# Machine-learning estimates for materials that may not exist (not calculations)

[ML-r2SCAN] GaCrO4 in P-421m: bulk modulus K = 233 GPa
[ML-r2SCAN] CsW2Si2 in I4/mmm: formation enthalpy = 0.10 eV per atom
[ML-r2SCAN+rVV10] TiNbLaAlOx glass (Ti:Nb:La:Al = 78:15:5:2) (remark: a learned potential made the glass): mass density (ρ) = 4.22 g/cm3
[ML-r2SCAN] EuSn(010) slab in Cmcm: γ_surf = 0.52 J/m^2
[an ML model of a dielectric-dependent hybrid + SOC] Ba0.5Pb0.5TiO3/YGaO3 on La0.5Y0.5ScO3(001) (remark: this method failed a lab check): VBO (Ba0.5Pb0.5TiO3 − YGaO3) = 0.92 eV
[ML-r2SCAN] ZnCO3 in Pnma, (201) surface, from the bulk band edges: IP = 7.25 eV
[ML-r2SCAN+rVV10] InGaAs2(001) [P-4m2] [zincblende (100)] deposited on YNiSb(110) [F-43m] (remark: this method failed a lab check): work of interfacial separation = 1.49 J/m^2
[ML-r2SCAN with HSE06 band edges] Er on ZnO(000-1) (remark: this method failed a lab check; 4f levels left out): electron Schottky barrier = -0.10 eV